These calculated values have been blurred a little, so none is exact

compound  symmetry  system  functional  remark  result
wurtzite AlN  P63mc  O on N's site next to a vacancy of N  approximate hybrid DFT (HSE06)  -  (+/0) CTL above the VBM 3.61 eV
sinoite (Si₂N₂O)  -  F–H complex (F_O–Hᵢ)  approximate hybrid DFT (HSE06)  the host may rearrange around F_O–H_i(0)  (2+/0) CTL above the VBM 2.66 eV
monoclinic ZrO₂  P2₁/c  vacancy–H complex (V_Zr–Hᵢ)  approximate hybrid DFT (HSE06)  the host may rearrange around v_Zr–H_i(-5); v_Zr–H_i(-5) may not be converged; at or just beyond a band edge in HSE06  (3-/5-) CTL above the VBM 5.82 eV
monoclinic HfO₂  P2₁/c  Sr–vacancy complex (Sr_Hf–V_O)  approximate hybrid DFT (HSE06)  at or just beyond a band edge in HSE06  (2-/3-) CTL above the VBM 5.71 eV
wurtzite ZnO  -  Cu–Zn complex (Cu_Zn–Znᵢ)  approximate hybrid DFT (HSE06)  Cu_Zn–Zn_i(+2) has rearranged away from the named sites  (2+/+) CTL above the VBM 1.16 eV
cubic Y₂O₃  Ia3̄  Al–Al complex (Al_Y–Al_Y)  approximate hybrid DFT (HSE06)  -  (0/-) CTL above the VBM 5.33 eV
bixbyite In₂O₃  -  C–Mo complex (C_O–Mo_In)  approximate hybrid DFT (HSE06)  a level of C_O–Mo_In may be missing; at or just beyond a band edge in HSE06  (+/0) CTL above the VBM 2.95 eV
alpha-Al2O3  R-3c  Si on Al's site next to Ti on Al's site  approximate hybrid DFT (HSE06)  -  (2+/+) CTL above the VBM 3.37 eV
wurtzite GaN  P63mc  Sn on Ga's site next to a vacancy of Ga  approximate hybrid DFT (HSE06)  -  (+/0) CTL above the VBM 0.83 eV
4H-SiC  -  Mg–Si complex (Mg_Si–Si_C)  approximate hybrid DFT (HSE06)  -  (3+/0) CTL above the VBM 1.47 eV
h-BN  -  Si–Si complex (Si_B–Si_B)  approximate hybrid DFT (HSE06)  Si_B–Si_B(-2) has rearranged away from the named sites  (0/2-) CTL above the VBM 4.77 eV
α-quartz SiO2  P3221  Zr on Si's site next to interstitial F  approximate hybrid DFT (HSE06)  Zr_Si–F_i(+1) can rearrange into a lower defect; Zr_Si–F_i can rearrange into a lower defect; the host may rearrange around Zr_Si–F_i(+1)  (+/0) CTL above the VBM 0.94 eV